Crystal & Symmetry & Method & Remark & net magnetization [μ_B/atom] \\
\hline
Mg2PbAs2 & P63/mmc, #194 & ML-r²SCAN+rVV10 & - & 0.000 \\
In2SnS & P4/nmm, #129 & ML-r²SCAN+rVV10 & - & 0.000 \\
Cu2UBr6 & Fm-3m, #225 & ML-r²SCAN+U & - & 0.185 \\
HoMg2Ga6SnPd9 & P-4m2, #115 & ML-r²SCAN & 4f moments left out & 0.000 \\
Co3CdN & Pm-3m, #221 & ML-r²SCAN & - & 0.858 \\
GdIrAl5 & Cmcm, #63 & ML-r²SCAN+rVV10 & - & 0.000 \\
Sr2La2O5 & Cmce, #64 & ML-r²SCAN & - & 0.000 \\
Ca2Tm2O5 & P21/m & ML-r²SCAN & 4f moments left out & 0.000 \\
Sc3CrSi6O18 & P312, #149 & ML-r²SCAN & - & 0.095 \\
Mg4TiZnRu4 & R-3, #148 & ML-r²SCAN & - & 0.001 \\
NaZr2Mg2VN6 & P4/mbm, #127 & ML-PBEsol & - & 0.000 \\
CsBiClF3 & Pbca, #61 & ML-r²SCAN & - & 0.000 \\